Formula & Symmetry & Case & Method & Specific surface energy [J m-2] \\
\hline
MgGaTiN3 & C222 & (130) surface & ML-r2SCAN meta-GGA & 1.9 \\
RuAu₄ & P1̄ & (100) slab & ML-r2SCAN meta-GGA & 1.0 \\